| crystal | theory | remark | Schottky barrier Φ$_{n}$ [eV] |
|---|---|---|---|
| monolayer α-In2Se3 (tetrahedral In down) on Ti3C2Cl2 | ML-r²SCAN+rVV10 with HSE06 band edges | this method failed a lab check | 0.59 |
| monolayer GaTe on W(100) | ML-r²SCAN+rVV10 with HSE06 band edges | this method failed a lab check | 1.20 |
| monolayer α-In$_{2}$Se$_{3}$ (octahedral In down) on an AuAl$_{2}$(111) electrode | ML-r²SCAN+rVV10 with HSE06 band edges | this method failed a lab check | -0.44 |
| monolayer MoSe$_{2}$ on an AuIn$_{2}$(111) electrode | ML-r²SCAN+rVV10 with HSE06 band edges | this method failed a lab check | 0.61 |
| monolayer WSe$_{2}$ on a Fe(110) electrode | ML-r²SCAN+rVV10 with HSE06 band edges | this method failed a lab check | 0.79 |
| monolayer GaTe on a Ti(11$\bar{2}$0) electrode | ML-r²SCAN+rVV10 with HSE06 band edges | this method failed a lab check | 1.22 |
| monolayer BiOBr on a Sn(100) electrode | ML-r²SCAN+rVV10 with HSE06 band edges | this method failed a lab check | -0.33 |
| monolayer PtTe$_{2}$ on a RhTe$_{2}$ electrode | ML-r²SCAN+rVV10 with HSE06 band edges | this method failed a lab check | 0.74 |
| monolayer SnS on a RuAl(110) electrode | ML-r²SCAN+rVV10 with HSE06 band edges | this method failed a lab check | 0.92 |
| monolayer WSSe (Se side down) on a Ca$_{2}$N electrode | ML-r²SCAN+rVV10 with HSE06 band edges | this method failed a lab check | 0.48 |
| monolayer MoTe$_{2}$ on an Al(111) electrode | ML-r²SCAN+rVV10 with HSE06 band edges | this method failed a lab check | 0.45 |
| monolayer MoTe$_{2}$ on a Pd(100) electrode | ML-r²SCAN+rVV10 with HSE06 band edges | this method failed a lab check | 0.86 |
| monolayer MoSe$_{2}$ on a Pt(111) electrode | ML-r²SCAN+rVV10 with HSE06 band edges | this method failed a lab check | 1.02 |
| monolayer Sb$_{2}$Te$_{3}$ on a WSi$_{2}$(110) electrode | ML-r²SCAN+rVV10 with HSE06 band edges | this method failed a lab check | -0.22 |
| monolayer WSSe (Se side down) on a Rh(110) electrode | ML-r²SCAN+rVV10 with HSE06 band edges | this method failed a lab check | 1.08 |
| monolayer MoSSe (S side down) on a WSi$_{2}$(110) electrode | ML-r²SCAN+rVV10 with HSE06 band edges | this method failed a lab check | 0.44 |
| monolayer PtSe$_{2}$ on a Ni(111) electrode | ML-r²SCAN+rVV10 with HSE06 band edges | this method failed a lab check | 1.12 |
| monolayer MoTe$_{2}$ on a Zn(0001) electrode | ML-r²SCAN+rVV10 with HSE06 band edges | this method failed a lab check | 0.49 |
| monolayer InSe on a Pd(100) electrode | ML-r²SCAN+rVV10 with HSE06 band edges | this method failed a lab check | 0.65 |
| monolayer GaTe on Cu3Au(111) | ML-r²SCAN+rVV10 with HSE06 band edges | this method failed a lab check | 0.55 |
| monolayer PtSe$_{2}$ on a Sn(101) electrode | ML-r²SCAN+rVV10 with HSE06 band edges | this method failed a lab check | 0.73 |
| monolayer Sb$_{2}$Te$_{3}$ on a Pb(110) electrode | ML-r²SCAN+rVV10 with HSE06 band edges | this method failed a lab check | -0.25 |
| monolayer SnSe$_{2}$ on a NiTe$_{2}$ electrode | ML-r²SCAN+rVV10 with HSE06 band edges | this method failed a lab check | 0.16 |
| monolayer MoSSe (Se side down) on a PdTe$_{2}$ electrode | ML-r²SCAN+rVV10 with HSE06 band edges | this method failed a lab check | 1.09 |